compound; symmetry; theory; remark; result
In0.25Ga0.75As0.25Sb0.75/cadmium sulfide heterojunction on a (001) GaSb substrate; -; ML-HSE06 + spin-orbit coupling; this method failed a lab check; electron barrier from In0.25Ga0.75As0.25Sb0.75 into CdS -0.20 eV
Y6Fe5Cu; P-3m1; ML-r2SCAN; -; plasma frequency 2.74 eV
P63/mmc BN(0001) on F-43m BeSe(110); -; ML-r²SCAN+rVV10 with HSE06 band edges; -; hole barrier from BN into BeSe -0.36 eV
Hf4NPtV(051) surface; Immm; ML-RPBE; -; adsorption energy of CH3 calculated with the RPBE functional -0.20 eV